Surrogate-model predictions

crystal; symmetry; system; theory; remark; result
4H-SiC; -; P on C's site next to a vacancy of C; ML-predicted HSE06; shallow levels aren't counted; charge transition level (0/-1) below the conduction band minimum 0.91 eV
C; Fd-3m; Fe interstitial immediately neighbouring the C_i defect; ML-estimated HSE06; shallow levels aren't counted; distance of the 0/-1 level below the conduction band 1.22 eV